According to ML-r²SCAN, a (010) slab of La$_2$CuTiO$_6$ in P2$_1$/c, No. 14 (from the bulk band edges) has an E$_{vac}$ − E$_{VBM}$ of 5.38 eV.
At the ML-r²SCAN level, a (10$\bar{1}$0) slab of CaZnOS in P6$_3$mc, No. 186 (from the bulk band edges) shows an E$_{vac}$ − E$_{VBM}$ of 5.57 eV.
According to ML-HSE06, a (111) slab of LuAuSi in F$\bar{4}$3m, No. 216 (from the bulk band edges) has an E$_{vac}$ − E$_{VBM}$ of 3.68 eV.
According to ML-HSE06, the (110) surface of BaMn2O3 in C2/c (from the bulk band edges) has an E$_{vac}$ − E$_{VBM}$ of 3.24 eV.
According to ML-r²SCAN+U, the (10-3) surface of FeOF in P2/m (from the bulk band edges) has an E$_{vac}$ − E$_{VBM}$ of 7.82 eV.
According to ML-HSE06, a (01$\bar{1}$) slab of FeMoS$_4$ in P$\bar{1}$, No. 2 (from the bulk band edges) has an E$_{vac}$ − E$_{VBM}$ of 6.01 eV.
At the ML-r²SCAN+rVV10 level, a (111) slab of Cs$_2$NaBi in Cmcm, No. 63 (from the bulk band edges) shows an E$_{vac}$ − E$_{VBM}$ of 2.16 eV.
According to ML-r²SCAN+rVV10, a (010) slab of C$_4$H$_6$ClPdN$_{10}$ in P2/c, No. 13 (from the bulk band edges) has an E$_{vac}$ − E$_{VBM}$ of 5.96 eV.
At the ML-HSE06 level, a (001) slab of Mg$_2$CoSnS$_4$ in I$\bar{4}$2m, No. 121 (from the bulk band edges) shows an E$_{vac}$ − E$_{VBM}$ of 6.44 eV.
According to ML-r²SCAN+U+rVV10, a (011) slab of MnMo$_2$Cl$_{12}$ in P$\bar{1}$, No. 2 (from the bulk band edges) has an E$_{vac}$ − E$_{VBM}$ of 7.27 eV.
At the ML-HSE06 level, a (010) slab of Sr$_4$InNbO$_8$ in Cmmm, No. 65 (from the bulk band edges) shows an E$_{vac}$ − E$_{VBM}$ of 4.92 eV.
According to ML-r²SCAN, a (112) slab of Pr$_3$BiSb$_4$O$_{16}$ in I4$_1$/a, No. 88 (from the bulk band edges) (remark: 4f levels left out) has an E$_{vac}$ − E$_{VBM}$ of 6.76 eV.
According to ML-HSE06, a (010) slab of CsTaB$_2$O$_6$ in Pmn2$_1$, No. 31 (from the bulk band edges) has an E$_{vac}$ − E$_{VBM}$ of 6.80 eV.
According to ML-HSE06, the (010) surface of AlSbO4 in Cmmm (from the bulk band edges) has an E$_{vac}$ − E$_{VBM}$ of 9.05 eV.
At the ML-r²SCAN level, a (100) slab of PtGeO$_4$ in Fdd2, No. 43 (from the bulk band edges) shows an E$_{vac}$ − E$_{VBM}$ of 7.67 eV.
According to ML-HSE06, a (001) slab of MgHgAuAlO$_4$ in P2/m, No. 10 (from the bulk band edges) has an E$_{vac}$ − E$_{VBM}$ of 5.32 eV.
According to ML-HSE06, a (102) slab of AgScSnTe$_3$ in P2$_1$/m, No. 11 (from the bulk band edges) has an E$_{vac}$ − E$_{VBM}$ of 4.82 eV.
According to ML-r²SCAN, a (100) slab of Al$_4$GeO$_8$ in P4$_2$/nnm, No. 134 (from the bulk band edges) has an E$_{vac}$ − E$_{VBM}$ of 8.64 eV.
At the ML-HSE06 level, a (001) slab of KBa$_3$P$_2$RhO$_{10}$ in P1, No. 1 (from the bulk band edges) shows an E$_{vac}$ − E$_{VBM}$ of 4.38 eV.
According to ML-HSE06, the (310) surface of AgXeF9 in I4/m (from the bulk band edges) has an E$_{vac}$ − E$_{VBM}$ of 10.89 eV.
At the ML-HSE06 level, a (0001) slab of BaRb$_2$S$_2$ in P$\bar{3}$m1, No. 164 (from the bulk band edges) shows an E$_{vac}$ − E$_{VBM}$ of 2.90 eV.
At the ML-r²SCAN+rVV10 level, the (110) surface of Cs2PdBr4 in P4/mmm (from the bulk band edges) shows an E$_{vac}$ − E$_{VBM}$ of 4.77 eV.
According to ML-HSE06, the (001) surface of Ag2Pd(SeO4)2 in P-1 (from the bulk band edges) has an E$_{vac}$ − E$_{VBM}$ of 7.45 eV.
At the ML-HSE06 level, a (11$\bar{2}$0) slab of SrNiF$_6$ in R$\bar{3}$m, No. 166 (from the bulk band edges) shows an E$_{vac}$ − E$_{VBM}$ of 10.87 eV.
According to ML-HSE06, a (100) slab of AlBH$_4$ in F$\bar{4}$3m, No. 216 (from the bulk band edges) has an E$_{vac}$ − E$_{VBM}$ of 6.64 eV.
At the ML-r²SCAN+rVV10 level, a (11$\bar{1}$) slab of Tl$_2$S$_3$ in C2/c, No. 15 (from the bulk band edges) shows an E$_{vac}$ − E$_{VBM}$ of 4.72 eV.
According to ML-r²SCAN+U, the (11-1) surface of FeSn2(BO3)2 in C2/m (from the bulk band edges) has an E$_{vac}$ − E$_{VBM}$ of 4.81 eV.
At the ML-r²SCAN level, the (110) face of AgSnO(PO4) in C2/c, No. 15 (from the bulk band edges) shows an E$_{vac}$ − E$_{VBM}$ of 6.79 eV.
According to ML-HSE06, the (10-11) surface of CrBe2 in P63/mmc (from the bulk band edges) has an E$_{vac}$ − E$_{VBM}$ of 5.10 eV.
At the ML-HSE06 level, a (110) slab of Nd$_{21}$Nb$_7$SnO$_{51}$ in P2/c, No. 13 (from the bulk band edges) (remark: 4f levels left out) shows an E$_{vac}$ − E$_{VBM}$ of 5.99 eV.
According to ML-r²SCAN, the (10-1) surface of MgGeO3 in P21/c (from the bulk band edges) has an E$_{vac}$ − E$_{VBM}$ of 7.80 eV.
According to ML-r²SCAN+rVV10, a (013) slab of KInSb$_4$ in C2, No. 5 (from the bulk band edges) has an E$_{vac}$ − E$_{VBM}$ of 4.43 eV.